Surrogate-model predictions

1. InGaZnO4 (indium gallium zinc oxide) (P2/m), sodium-rhenium pair (Na(In)–Re(Zn)), ordered alloy: estimated HSE06 (remark: shallow levels aren't counted) ε(0/1+) − Ev 2.26 eV
2. AlAs (aluminum arsenide), calcium-iron pair (Ca(Al)–Fe(Al)): ML-predicted HSE06 (remark: shallow levels aren't counted) ε(0/1+) − Ev 0.04 eV
3. α-Al2O3, hafnium-yttrium pair (Hf(Al)–Y(Al)): estimated HSE06 association energy for p-type limit, EF = Ev (positive if bound) -0.1 eV
4. ZrO2 (zirconium oxide) (P4_2/nmc), tellurium–vacancy pair moving on the oxygen sublattice, tetragonal, q=+2: estimated HSE06 migration barrier 2.24 eV
5. AlN (aluminum nitride), manganese-tin pair (Mn(Al)–Sn(Al)): ML-estimated HSE06 (remark: shallow levels aren't counted) ε(0/1+) − Ev 1.78 eV
6. MgO (magnesium oxide), strontium-vacancy pair (Sr(Mg)–Va(O)): estimated HSE06 (remark: shallow levels aren't counted) ε(0/1+) − Ev 3.87 eV
7. c-In2O3, arsenic-manganese pair (As(O)–Mn(i)): ML-predicted HSE06 association energy for As(O)^1+ + Mn(i)^2+ ⇌ (As(O)–Mn(i))^3+ (positive if bound) 0.62 eV
8. zircon (ZrSiO4), tungsten-chromium pair (W(Zr)–Cr(i)): ML-HSE06 (remark: shallow levels aren't counted) ε(3+/4+) − Ev 2.19 eV
9. CdTe (cadmium telluride), tin-titanium pair (Sn(Cd)–Ti(Cd)): ML-estimated HSE06 association energy for Sn(Cd)^2+ + Ti(Cd)^1+ ⇌ (Sn(Cd)–Ti(Cd))^3+ (positive if bound) -0.39 eV
10. Si, selenium-iron pair (Se(Si)–Fe(i)): ML-HSE06 association energy for neutral pair from neutral constituents (positive if bound) 0.57 eV
11. anatase (TiO2), sodium-fluorine pair (Na(Ti)–F(i)): ML-HSE06 (remark: shallow levels aren't counted) ε(1-/0) − Ev 1.2 eV
12. Ge, carbon-hydrogen pair (C(i)–H(i)): estimated HSE06 (remark: shallow levels aren't counted) Ec − ε(0/1+) 0.48 eV
13. SiC (P6_3mc), manganese–vacancy pair moving on the silicon sublattice, 4H, q=+1: ML-r2SCAN migration barrier 5.49 eV
14. Ga2O3 (gallium oxide) (C2/m), tantalum–vacancy pair moving on the gallium sublattice, β-phase, q=-1: ML-r2SCAN migration barrier 2.38 eV
15. HfZrO4 (hafnium zirconium oxide) (Pc), boron-copper pair (B(Zr)–Cu(Zr)), ordered alloy: ML-HSE06 association energy for B(Zr)^0 + Cu(Zr)^0 ⇌ (B(Zr)–Cu(Zr))^0 (positive if bound) 1.32 eV
16. GaAs (gallium arsenide), copper-iron pair (Cu(Ga)–Fe(i)): ML-estimated HSE06 association energy for EF = Ev + Eg/2 (positive if bound) 0.93 eV
17. zinc-blende BN, beryllium-potassium pair (Be(B)–K(B)): ML-HSE06 association energy for p-type limit, EF = Ev (positive if bound) 1.75 eV
18. hafnon (HfSiO4), boron-indium pair (B(Si)–In(Hf)): estimated HSE06 association energy for B(Si)^1+ + In(Hf)^1- ⇌ (B(Si)–In(Hf))^0 (positive if bound) 1.01 eV
19. 2H-WSe2 (P6_3/mmc), phosphorus-phosphorus pair (P(Se)–P(W)): estimated HSE06 (remark: shallow levels aren't counted) Ec − ε(2-/1-) 0.58 eV
20. Si2N2O (Cmc2_1), carbon-tin pair (C(Si)–Sn(Si)): surrogate HSE06 association energy for C(Si)^0 + Sn(Si)^0 ⇌ (C(Si)–Sn(Si))^0 (positive if bound) 0.5 eV
21. ZnTe (F-43m), Si on Zn's site next to interstitial Cl: surrogate HSE06 (remark: shallow levels aren't counted) ε(1-/1+) − Ev 1.51 eV
22. Si3N4 (P6_3/m), zinc diffusing interstitially, β-phase, q=+2: ML-r2SCAN migration barrier 0.04 eV
23. monoclinic HfO2 (P2_1/c), niobium-niobium pair (Nb(Hf)–Nb(Hf)): ML-HSE06 (remark: shallow levels aren't counted) ε(0/1+) − Ev 3.73 eV
24. cuprite (Cu2O), nitrogen-nickel pair (N(O)–Ni(i)): surrogate HSE06 association energy for neutral pair from neutral constituents (positive if bound) 1.22 eV
25. CuAu-I ordered InGaAs2 (P-4m2), tin-chlorine pair (Sn(In)–Cl(i)), ordered alloy: surrogate HSE06 (remark: shallow levels aren't counted) ε(0/2+) − Ev 0.1 eV
26. TaN (P-6m2), Ge migration by the vacancy mechanism, WC-type, on N's site, paired with a vacancy of N: ML-estimated r2SCAN migration barrier 5.09 eV
27. C (Fd-3m), interstitial C next to interstitial K: ML-HSE06 association energy for C(i)^0 + K(i)^1+ ⇌ (C(i)–K(i))^1+ (positive if bound) 1.39 eV
28. zinc-blende BAs, chlorine-magnesium pair (Cl(As)–Mg(B)): ML-predicted HSE06 association energy for EF = Ev + Eg/2 (positive if bound) 1.82 eV
29. 2H-WS2 (P63/mmc), C on S's site next to Ca on W's site: ML-predicted HSE06 association energy for C(S)^0 + Ca(W)^2- ⇌ (C(S)–Ca(W))^2- (positive if bound) 0.4 eV
30. GaN (gallium nitride), niobium-beryllium pair (Nb(Ga)–Be(i)): ML-estimated HSE06 association energy for n-type limit, EF = Ec (positive if bound) 0.81 eV
31. zinc-blende SiGe (F-43m), ruthenium-lithium pair (Ru(Ge)–Li(i)), ordered alloy: ML-HSE06 association energy for Ru(Ge)^0 + Li(i)^1+ ⇌ (Ru(Ge)–Li(i))^1+ (positive if bound) 0.36 eV
32. wurtzite BeO, arsenic-vacancy pair (As(O)–Va(O)): ML-predicted HSE06 association energy for EF = Ev + Eg/2 (positive if bound) 1.56 eV